Estimates, from a fitted model

For each compound: ML-estimated energy gap [electron volts]; ML-estimated Debye temperature Θ_D [K]; ML-estimated bulk modulus [gigapascals]
NdMg3P3 (#194) | 1.20, 400, 62
LaV(TeO4)2 | 2.84, 310, 59
Ba2ZnSi2S6O | 4.24, 280, 48.6
CdGa0.2Al1.8S4 (#82) | 3.83, 310, 47.1
Yb6SeO12 | 3.59, 400, 161
Ba2CrReO6 (#225) | 0.32, 420, 159
Ta2VAgO8 | 2.65, 360, 156
Al0.11Ga0.89N (#186) | 3.60, 640, 200
strontium manganese pyrophosphate | 5.57, 440, 64
BaYTlTe3 | 1.47, 160, 28.6
IrGe3As3 (#8) | 0.83, 340, 110
BiPbO3 | 1.85, 230, 74
Ag14Sb3BiTe15 | 0.80, 120, 29.7
Rh2Ge3Se3 | 0.70, 330, 122
Ce0.2Sm0.8Tl2Sb2Se7 | 0.98, 160, 29.9
Na2Hg3Ge2S2Se6 | 2.22, 160, 26.2
YbFeMo2O9 | 2.81, 360, 84
As1.6P0.4O5 | 4.30, 500, 91
Ge0.02Sn0.98Te | 0.22, 200, 37.9
BiCsGe0.98P0.02S4 | 2.10, 170, 18.7
LiAg0.75Al0.25B14 | 1.76, 980, 162
Na4BeSi0.08Ge1.92Se6 | 2.54, 220, 28.9
Cs3Nb9(IrO8)4 | 1.96, 320, 89
Bi0.15Sb0.85Br3 | 2.71, 120, 11.6
KBi3I9Cl | 1.74, 110, 13.3
Hf0.12Ti0.88Se2 (#164) | 0.08, 230, 39.1
Bi2Se2.88S0.12 | 0.52, 170, 39.6
In0.7Ga0.3N (#186) | 1.40, 440, 143
Sn0.99Mn0.01O2 | 3.75, 550, 212
Co0.09Cu0.91TiS3 | 0.53, 340, 69
Sn0.7Ti0.3O2 | 3.51, 600, 199
Ti2CdO5 | 3.24, 500, 160